Values estimated by a neural network for possibly hypothetical materials (not first-principles results):

At the ML-r2SCAN+rVV10 level, AuIn2(111)/1L-ZrNCl shows an energy per unit area to separate the interface into unrelaxed slabs of 0.29 J/m^2.
At the ML-r2SCAN+rVV10 level, TiSe2/1L-Bi2Se3 shows an energy per unit area to separate the interface into unrelaxed slabs of 0.25 J/m^2.
According to ML-r2SCAN+rVV10, monolayer BiOI on Y(0001) has an energy per unit area to separate the interface into unrelaxed slabs of 1.30 J/m^2.
At the ML-r2SCAN+rVV10 level, Ti3C2Cl2/1L-SnO shows an energy per unit area to separate the interface into unrelaxed slabs of 0.19 J/m^2.
At the ML-r2SCAN+rVV10 level, In(001)/1L-InSe shows an energy per unit area to separate the interface into unrelaxed slabs of 0.32 J/m^2.
According to ML-r2SCAN+rVV10, monolayer BiOBr on Cd(0001) has an energy per unit area to separate the interface into unrelaxed slabs of 0.33 J/m^2.
According to ML-r2SCAN+rVV10, Al(110)/1L-ZrSe3 has an energy per unit area to separate the interface into unrelaxed slabs of 1.30 J/m^2.
At the ML-r2SCAN+rVV10 level, ZrSiTe/1L-ZrS2 shows an energy per unit area to separate the interface into unrelaxed slabs of 0.26 J/m^2.
According to ML-r2SCAN+rVV10, Ti2CCl2/1L-MoSe2 has an energy per unit area to separate the interface into unrelaxed slabs of 0.29 J/m^2.
At the ML-r2SCAN+rVV10 level, Pd(110)/1L-GaTe shows an energy per unit area to separate the interface into unrelaxed slabs of 1.57 J/m^2.
At the ML-r2SCAN+rVV10 level, Ru(10-10)/1L-InSe shows an energy per unit area to separate the interface into unrelaxed slabs of 3.72 J/m^2.
At the ML-r2SCAN+rVV10 level, ZrTe2/1L-ZrNCl shows an energy per unit area to separate the interface into unrelaxed slabs of 0.21 J/m^2.